Machine-learning estimates, not calculations

Formula  Method  Remark  Work of separation W_sep [J/m²]
cubic HfIr3(100) on an orthorhombic NiGe(001) substrate  surrogate r2SCAN+rVV10  -  4.13
monoclinic Ni3Sn4(100) on a hexagonal Ta4AlC3(0001) substrate  surrogate r2SCAN+rVV10  -  3.6
cubic Ag2O(110) on a cubic YNiBi(110) substrate  surrogate r2SCAN+rVV10  -  3.65
orthorhombic KO(110) on a cubic BeTe(110) substrate  surrogate r2SCAN+rVV10  -  0.34
cubic BN(100) on a cubic Be2C(111) substrate  surrogate r2SCAN+rVV10  -  3.26
F-43m LiZnP(110) on Pnma SrGd2O4(001)  surrogate r2SCAN+rVV10  -  0.74
Mo2B(101)/Pd(111) interface  surrogate r2SCAN+rVV10  this method has passed no lab check, and failed one on pairs that react  4.53
hexagonal Ti2AlC(0001) on an orthorhombic Ba5Sb4(201) substrate  surrogate r2SCAN+rVV10  this method failed a lab check: work of separation  1.9
cubic Cu(111) on a cubic Sr3SnO(100) substrate  surrogate r2SCAN+rVV10  -  1.79
Pnma NaMgF3(010) on Cmc21 Bi2GeO5(110)  surrogate r2SCAN+rVV10  -  0.86
cubic TmTl(100) on a hexagonal MoS2(0001) substrate  surrogate r2SCAN+rVV10  this method failed a lab check: work of separation  1.99
tetragonal Ba3In2O6(001) on an orthorhombic Sr3P4(100) substrate  surrogate r2SCAN+rVV10  -  0.58